Surrogate-model predictions

When a Ti–Ge defect pair (TiGe–GeO) in α-quartz GeO2 is calculated with ML-predicted HSE06 hybrid DFT, the binding energy (positive if they attract) (Fermi level at the host's own trapped hole's level) is 2.23 eV.